# Surrogate-model predictions for materials that may not exist (not first-principles results)

## cubic SrPt4Zn12 (Im-3)
ML-r²SCAN results
electron-phonon resistivity at 300 K: 24.6 μΩ·cm

## amorphous Ga93Zn4Sn3 oxide
ML-r²SCAN+rVV10 results
remark: a learned potential made the glass
formation energy: -1.98 eV atom⁻¹

## orthorhombic TlCrS3 (Pnma), (121) surface plane, from the bulk band edges
ML-HSE06 results
ionization potential (IP): 5.84 eV

## tetragonal InGeWO6 (P4_2nm), temperature: 300 K
ML-r²SCAN+U results
lattice thermal conductivity κ_pure of isotopically pure material: 15.8 W m⁻¹ K⁻¹

## rhombohedral K3Ag3As2 (R-3m), Vac_As
ML-r²SCAN+rVV10 with HSE06 band edges results
remark: further charges may be stable
charge-state transition level (+1/0) referenced to the VBM: 1.50 eV

## Ca4Au3Sb (P3m1)
ML-r²SCAN results
unscreened plasma frequency: 2.56 eV

## bcc Nb (110) contact to tetragonal CuAlS2 (110)
ML-r²SCAN+rVV10 with HSE06 band edges results
remark: this method failed a lab check
Schottky barrier to the conduction band: 1.12 eV

## Y3Re on amorphous SiO2
ML-r²SCAN results
remark: a learned potential made the glass
work of separation with slabs frozen at the interface geometry: 2.96 J/m²